| Formula | Space group | Case | Theory | Result |
|---|---|---|---|---|
| Ba2NF(0001)/monoclinic Ga2O3(100) heterointerface | - | - | ML-r2SCAN+rVV10 with HSE06 band edges | VBO (film relative to the substrate) 3.6 eV |
| NiO6PdTe | #149 | (0001) surface | ML-r2SCAN | ionization potential 7.2 eV |
| In2SnTe | #122 | - | ML-r2SCAN | directionally averaged lattice thermal conductivity κl at 300 K for a monoisotopic composition (Peierls–Boltzmann equation, r2SCAN) 4 W m-1 K-1 |
| Fr2TlAgSbBr9 | Fm-3m | - | ML-r2SCAN+rVV10 | hole effective mass 0.4 m0 |
| BaO3Zn2 | #71 | (001) surface | ML-r2SCAN | ionization potential 3.5 eV |
| Sc5Pt2Bi | P4/mmm | - | ML-r2SCAN+rVV10 | predicted band gap 0.0 eV |
| AlB2W2 | #71 | - | ML-PBEsol with spin–orbit coupling | room-temperature resistivity 19 μΩ cm |
| divanadium nitride (V2N) | #141 | (001) surface | ML-RPBE | adsorption energy of CO calculated with the RPBE functional -1.9 eV |